Estimates from a network trained on simulations for possibly hypothetical materials (not simulated directly):

Bi2SeS2 (101) surface (#62) | ML-r²SCAN | ionization potential: 5.81 eV